Machine-learning estimates, not calculations

[estimated HSE] 2H-molybdenum disulfide [P63/mmc], vanadium interstitial defect next to titanium on the molybdenum site: Eb (neutral defects, positive if bound) = 3.29 eV